Surrogate-model predictions

* wurtzite GaN [P63mc], lutetium substituting for gallium beside cadmium replacing a gallium atom: estimated HSE06 (remark: shallow levels aren't counted) ε(+1/0) − E_V 0.01 eV
* α-Al2O3, substitutional Hf on the Al site next to Nb on the Al sublattice: estimated HSE06 (remark: shallow levels aren't counted) position of the +1/0 level above the VBM 6.07 eV
* diamond cubic Si, vacant Si site as a nearest neighbour of interstitial Co: ML-predicted HSE06 (remark: shallow levels aren't counted) -1/-2 level relative to the VBM 1.11 eV
* monoclinic HfO2, Ta_Hf-W_Hf pair: estimated HSE06 (remark: shallow levels aren't counted) energy of the -1/-2 transition above the valence band top 5.34 eV